Formula, Symmetry, Theory, Estimated VBM–CBM gap [eV]
Hf3(BO3)4, I-43d, ML-HSE06 hybrid DFT, 6.68
Co(SO4)F, "C2/c, No. 15", ML-HSE06 hybrid DFT, 2.53
Ba12ZnCd3O16, "I4_1/a, No. 88", ML-GW (G0W0 from r2SCAN), 3.76
C6H14N2O2Si, "P-1, No. 2", ML-HSE06 hybrid DFT, 6.17